ML-DFT-r2SCAN gives CaTh₂H₆ in P3̄m1 a G of 42 GPa.

ML-DFT-r2SCAN predicts that Fr₂LiAlF₆ in Fm3̄m has a hole effective mass m_h* of 7 m₀.